Surrogate-model predictions

Compound & Functional & Remark & Work of separation [J/m²] \\
\hline
LiCl (100) with a Mo$_{3}$Si (100) overlayer & ML-estimated r²SCAN+rVV10 & this method failed a lab check: work of separation & 0.56 \\
InGaP$_{2}$ (100) [zincblende (110)] with a cubic HfO$_{2}$ (110) overlayer & ML-estimated r²SCAN+rVV10 & - & 0.94 \\
ZrN (100) with a Be (0001) overlayer & ML-estimated r²SCAN+rVV10 & - & 2.19 \\
InAs (110) with a BaNb$_{7}$O$_{9}$ (001) overlayer & ML-estimated r²SCAN+rVV10 & this method failed a lab check: work of separation & 0.71 \\
Sr$_{3}$GeO (010) with a Pt (100) overlayer & ML-estimated r²SCAN+rVV10 & this method failed a lab check: work of separation & 2.35 \\
Ni (001) bonded to fluorite-type CeO$_{2}$ (110) & ML-estimated r²SCAN+rVV10 & this method failed a lab check: a work of adhesion's change between two substrates & 1.93 \\
RhSi (110) with a CoPt (101) overlayer & ML-estimated r²SCAN+rVV10 & - & 3.47 \\
Pbcn Mo2C(101) on P63/mmc Lu(10-11) & ML-estimated r²SCAN+rVV10 & - & 4.3 \\
BaO (100) with a NbGa$_{3}$ (001) overlayer & ML-estimated r²SCAN+rVV10 & this method failed a lab check: work of separation & 1.31 \\
Dy$_{2}$O$_{3}$ (110) with a Cu$_{2}$SnTe$_{3}$ (010) overlayer & ML-estimated r²SCAN+rVV10 & this method failed a lab check: work of separation & 0.48 \\
Im-3m Cs(110) on R-3 BaSnF6(11-20) & ML-estimated r²SCAN+rVV10 & this method failed a lab check: work of separation & 0.83 \\
Ce (001) bonded to tugarinovite-type WO$_{2}$ (111) & ML-estimated r²SCAN+rVV10 & this method has passed no lab check, and failed one on pairs that react & 2.63 \\
Li$_{2}$O (111) with an Al (111) overlayer & ML-estimated r²SCAN+rVV10 & this method failed a lab check: work of separation & 0.65 \\
NdScO$_{3}$ (001) with an AlF$_{3}$ (01$\bar{1}$2) overlayer & ML-estimated r²SCAN+rVV10 & - & 1.26 \\
InTe (110) with a SrSn (111) overlayer & ML-estimated r²SCAN+rVV10 & - & 1.02 \\
Pd (111) with a Ti$_{5}$Si$_{3}$ (10$\bar{1}$0) overlayer & ML-estimated r²SCAN+rVV10 & - & 5.15 \\